Machine-learning estimates, not calculations

When AgMg(110) on CaCO3(10−14) (calcite structure) is calculated with estimated r2SCAN+rVV10 (remark: this method failed a lab check: a work of adhesion's change between two substrates), the work of separation W_sep is 0.7 J m⁻².
When C2/m CuAl(10-1) on Pm-3m ZrIr3(100) is calculated with estimated r2SCAN+rVV10, the work of separation W_sep is 5.4 J m⁻².
When Pm-3m FeNi3(110) on Pa-3 MgTe2(110) is calculated with estimated r2SCAN+rVV10 (remark: this method failed a lab check: work of separation), the work of separation W_sep is 2 J m⁻².
We ran estimated r2SCAN+rVV10 on I4/mcm TlSe(211) on Fm-3m MgO(100) and found that its work of separation W_sep is 0.5 J m⁻².
When P4_2/mnm IrO2(100) on Cmcm NbB(001) is calculated with estimated r2SCAN+rVV10, the work of separation W_sep is 5 J m⁻².
When Fm-3m CaO(100) on Pbam Pb3O4(100) is calculated with estimated r2SCAN+rVV10, the work of separation W_sep is 0.8 J m⁻².
We ran estimated r2SCAN+rVV10 on P6_3/mmc PdTe(10-10) on Pnma SrSnO3(001) (remark: this method failed a lab check: work of separation) and found that its work of separation W_sep is 0.6 J m⁻².
When Fd-3m LaRh2(100) on Im-3m Mo(111) is calculated with estimated r2SCAN+rVV10, the work of separation W_sep is 3.9 J m⁻².